- Mg4Sb2O9 (P-3c1), at 300 K: ML-DFT-r2SCAN isotopically pure lattice thermal conductivity 11.3 W/(m K)
- Na3Cu3As2 (R-3m), at a temperature of 300 K: ML-r²SCAN+rVV10 isotopically pure lattice thermal conductivity 1.31 W/(m K)
- ordered Sr2Cd2Ga2Te0.5S6.5 (P-3m1): ML-r²SCAN+rVV10 mean lattice thermal conductivity with one isotope of each element at 300 K by the Boltzmann equation in r2SCAN 2.03 W/(m K)
- ordered CsMgSi0.5Ge0.5P3 (I-4), at a temperature of 300 K: ML-DFT-r2SCAN isotopically pure lattice thermal conductivity 2.12 W/(m K)
- PbBi4S7 (C2/m), at a temperature of 300 K: ML-r²SCAN+rVV10 isotopically pure lattice thermal conductivity 1.11 W/(m K)
- Mg3Be2Sn5As7P3 (C2), at a temperature of 300 K: ML-DFT-r2SCAN isotopically pure lattice thermal conductivity 13.2 W/(m K)
- RaGa4O7 (C2/c): ML-DFT-r2SCAN mean lattice thermal conductivity with one isotope of each element at 300 K by the Boltzmann equation in r2SCAN 4.2 W/(m K)
- Cs2NiP2S6 (P2_1/c), at a temperature of 300 K: ML-r²SCAN+rVV10 isotopically pure lattice thermal conductivity 0.88 W/(m K)